These calculated values have been blurred a little, so none is exact

Q: What does approximate HSE06 give for a complex of the Hf-on-Al substitution and H at an interstitial site at nearest-neighbour separation in wurtzite AlN?
A: The energy gain upon Hf_Al(0) + H_i(-1) → Hf_Al–H_i(-1) is 0.91 eV.

Task: estimate the approximate HSE06 result for the Sr_Hf-Ta_Hf complex in monoclinic HfO2 in P21/c (remark: the host may rearrange around Sr_Hf–Ta_Hf(+2); the host may rearrange around Sr_Hf(+1)).
Answer: binding energy (positive if they attract) (Sr_Hf(+1) + Ta_Hf(+1) → Sr_Hf–Ta_Hf(+2)) -0.22 eV

Q: What does approximate HSE06 give for a complex of cadmium on the gallium site and a gallium vacancy in zinc-blende GaP in F-43m (remark: Cd_Ga–v_Ga(0) can rearrange into a lower defect; the host may rearrange around Cd_Ga–v_Ga(0); Cd_Ga–v_Ga can rearrange into a lower defect; v_Ga can rearrange into a lower defect)?
A: The neutral binding energy is 1.86 eV.

Q: What does approximate HSE06 give for Al on Zr's site next to La on Zr's site in Hf0.5Zr0.5O2 in hafnia's polar orthorhombic form, with Hf and Zr in alternate (001) planes (remark: the host may rearrange around Al_Zr–La_Zr(0))?
A: The binding energy for all-neutral constituents is 0.9 eV.